Ag2InGaTe2S2 (space group C2) was studied in ML-HSE06+D3, where its E_f equals -0.41 eV/atom. Within ML-DFT (r2SCAN), ZrV2Te4 (space group C2/m) is found to have an E_f of -0.80 eV/atom.